{"compound": "Si0.65La0.2Y0.15Ox glass", "method": "an ML model of a learned potential", "mass density ρm [g cm⁻³]": 3.57}
{"compound": "Se0.57Ge0.26Si0.17 glass", "method": "an ML model of a learned potential", "mass density ρm [g cm⁻³]": 3.91}
{"compound": "Se0.53Ge0.27Sb0.2 glass", "method": "an ML model of a learned potential", "mass density ρm [g cm⁻³]": 4.85}
{"compound": "Se0.69Sb0.21As0.1 glass", "method": "an ML model of a learned potential", "mass density ρm [g cm⁻³]": 4.83}
{"compound": "silicon lanthanum titanium oxynitride glass (Si0.76La0.2Ti0.04O1.629N0.181)", "method": "an ML model of a learned potential", "mass density ρm [g cm⁻³]": 3.23}
{"compound": "silicon yttrium titanium oxynitride glass (Si0.86Y0.09Ti0.05O1.623N0.221)", "method": "an ML model of a learned potential", "mass density ρm [g cm⁻³]": 2.58}
{"compound": "amorphous Si57Mg24Sc19 oxide", "method": "an ML model of a learned potential", "mass density ρm [g cm⁻³]": 2.67}
{"compound": "Ge0.42Se0.32Si0.19S0.07 glass", "method": "an ML model of a learned potential", "mass density ρm [g cm⁻³]": 4.00}
{"compound": "Si0.66Sr0.3La0.04Ox glass", "method": "an ML model of a learned potential", "mass density ρm [g cm⁻³]": 3.17}
{"compound": "amorphous Y48Si47Ta5 oxynitride with 30% N", "method": "an ML model of a learned potential", "mass density ρm [g cm⁻³]": 4.39}
{"compound": "amorphous As37Mg35Ta28 oxynitride with 24% N", "method": "an ML model of a learned potential", "mass density ρm [g cm⁻³]": 5.26}
{"compound": "Si0.57Ta0.24La0.19Ox glass", "method": "an ML model of a learned potential", "mass density ρm [g cm⁻³]": 4.31}
{"compound": "Se0.29Si0.27Ge0.23Sb0.21 glass", "method": "an ML model of a learned potential", "mass density ρm [g cm⁻³]": 4.48}
{"compound": "Ge0.29Te0.29As0.19S0.14Sb0.09 glass", "method": "an ML model of a learned potential", "mass density ρm [g cm⁻³]": 4.91}
{"compound": "amorphous Ge87Ta9Mg4 oxynitride with 39% N", "method": "an ML model of a learned potential", "mass density ρm [g cm⁻³]": 4.39}
{"compound": "Te0.6As0.29Si0.06S0.05 glass", "method": "an ML model of a learned potential", "mass density ρm [g cm⁻³]": 5.12}